# Estimates from a network trained on simulations for materials that may not exist (not first-principles results)

When a (100)-oriented surface of Pt9Pd3Ni3Cu in No. 221 is calculated with ML-r²SCAN, the surface formation energy is 1.99 J/m².

We ran ML-r²SCAN on a (11-20)-oriented surface of Co8AlAg3 in No. 160 and found that its surface formation energy is 1.70 J/m².

We ran ML-r²SCAN+rVV10 on a (110)-oriented surface of Ga4Ge2S9 in No. 109 and found that its surface formation energy is 0.49 J/m².

We ran ML-r²SCAN on a (11-22)-oriented surface of AuMgSm in No. 189 and found that its surface formation energy is 1.06 J/m².

When a (110)-oriented surface of Sn3AgCs in No. 107 is calculated with ML-r²SCAN, the surface formation energy is 0.40 J/m².

When a (10-10)-oriented surface of Ti2HfC2As in No. 156 is calculated with ML-r²SCAN, the surface formation energy is 1.82 J/m².

We ran ML-r²SCAN on a (001)-oriented surface of Cd4SbP3 in No. 7 and found that its surface formation energy is 0.50 J/m².

We ran ML-r²SCAN on a (0001)-oriented surface of Zn3Mo in No. 194 and found that its surface formation energy is 1.61 J/m².

We ran ML-r²SCAN on a (10-10)-oriented surface of IrScPbO6 in No. 163 and found that its surface formation energy is 0.85 J/m².

When a (001)-oriented surface of ZnCoZr3 in No. 26 is calculated with ML-r²SCAN, the surface formation energy is 1.68 J/m².

When a (010)-oriented surface of MgAgLiSiS4 in No. 7 is calculated with ML-r²SCAN, the surface formation energy is 0.38 J/m².

We ran ML-r²SCAN on a (110)-oriented surface of CoThYC2 in No. 107 and found that its surface formation energy is 1.33 J/m².